Zr$_{5}$Si$_{3}$Ga [P6$_{3}$/mcm] by ML-r2SCAN meta-GGA → lowest plasmon energy 17.4 eV
Ag$_{4}$ZnAl$_{3}$ [I4/mmm] by ML-r2SCAN meta-GGA → lowest plasmon energy 11.4 eV
Ba$_{3}$Pd$_{3}$Al [Cmcm] by ML-r2SCAN meta-GGA → lowest plasmon energy 8.1 eV
Mn3Ru2Rh [P4/mmm] by ML-r2SCAN meta-GGA → lowest plasmon energy 10.6 eV